compound	space group	case	method	remark	result
ZrTa₂O₇	C2/c	lanthanum on the zirconium site	an ML model of the study of a defect (r²SCAN, against HSE06's band edges)	further charges may be stable	defect's formation energy in mid-gap, under the growth that favours it 1.53 eV
BeLa₂O₄	Fd3̄m	fluorine on the oxygen site, growth conditions most conducive to defect formation	ML-r²SCAN with HSE06 band edges	further charges may be stable	formation energy with Fermi level in mid gap -1.40 eV
Sc₂Sn₂O₇	Fd3̄m	iron on the scandium site, growth conditions most conducive to defect formation	ML-r²SCAN with HSE06 band edges	further charges may be stable	formation energy with Fermi level in mid gap 0.65 eV
CuInSeS	Cc	carbon on the selenium site, growth conditions most conducive to defect formation	ML-r²SCAN with HSE06 band edges	further charges may be stable	formation energy with Fermi level in mid gap 3.90 eV